Al3Mo2V4 (C2/m) was studied in ML-r2SCAN, where its interband part of Im ε(ω) at a photon energy of 2 eV equals 26.
Within ML-r2SCAN, GaSb3Ti2 (P-4m2) is found to have an interband part of Im ε(ω) at a photon energy of 2 eV of 21.
Within ML-r2SCAN, CuK2NiO2S2 (R-3m) is found to have an interband part of Im ε(ω) at a photon energy of 2 eV of 2.8.
Mo5Te3 (Imm2) was studied in ML-r2SCAN, where its interband part of Im ε(ω) at a photon energy of 2 eV equals 20.
Within ML-r2SCAN, Mg8ZrZn4In2Cu3 (Pm) is found to have an interband part of Im ε(ω) at a photon energy of 2 eV of 27.
Within ML-r2SCAN, HoInTi4 (F-43m) is found to have an interband part of Im ε(ω) at a photon energy of 2 eV of 21.
BCoIn2PrZr2 (Pmmm) was studied in ML-r2SCAN, where its interband part of Im ε(ω) at a photon energy of 2 eV equals 20.
Within ML-r2SCAN, AgAlSn (P1) is found to have an interband part of Im ε(ω) at a photon energy of 2 eV of 28.
Within ML-r2SCAN, AgSe (C2/c) is found to have an interband part of Im ε(ω) at a photon energy of 2 eV of 7.
AgAu4Mg2Zn (P4/mmm) was studied in ML-r2SCAN, where its interband part of Im ε(ω) at a photon energy of 2 eV equals 14.
Within ML-r2SCAN, IrRhYZr (P4mm) is found to have an interband part of Im ε(ω) at a photon energy of 2 eV of 12.
Within ML-r²SCAN+U, Ag2GeO6 (P-3m1) is found to have an interband part of Im ε(ω) at a photon energy of 2 eV of 5.4.
Mg2Sr (P6/mmm) was studied in ML-r2SCAN, where its interband part of Im ε(ω) at a photon energy of 2 eV equals 6.0.
AuBeLa3Ru6Ti3 (Fm-3m) was studied in ML-r2SCAN, where its interband part of Im ε(ω) at a photon energy of 2 eV equals 25.
CaLa2Sb4Zr (P2/m) was studied in ML-r²SCAN+rVV10, where its interband part of Im ε(ω) at a photon energy of 2 eV equals 10.
Rh2SmSn2 (I4/mmm) was studied in ML-r2SCAN, where its interband part of Im ε(ω) at a photon energy of 2 eV equals 14.
Ga4LaNi6 (P-6m2) was studied in ML-r2SCAN, where its interband part of Im ε(ω) at a photon energy of 2 eV equals 17.
Ba2La3Ga9AsPd4 (P63mc) was studied in ML-r2SCAN, where its interband part of Im ε(ω) at a photon energy of 2 eV equals 19.
YbNi4Cd (F-43m) was studied in ML-r2SCAN, where its interband part of Im ε(ω) at a photon energy of 2 eV equals 19.
AuGa2La8 (C2/m) was studied in ML-r2SCAN, where its interband part of Im ε(ω) at a photon energy of 2 eV equals 24.
B2BaCa2Pd7 (R-3m) was studied in ML-r2SCAN, where its interband part of Im ε(ω) at a photon energy of 2 eV equals 16.
Mn12MoVZn2 (P-6m2) was studied in ML-r2SCAN, where its interband part of Im ε(ω) at a photon energy of 2 eV equals 23.
Within ML-r2SCAN, Ca6In5P (Cmmm) is found to have an interband part of Im ε(ω) at a photon energy of 2 eV of 12.
Within ML-r2SCAN, As2Ge4P2TaTb (P-1) is found to have an interband part of Im ε(ω) at a photon energy of 2 eV of 16.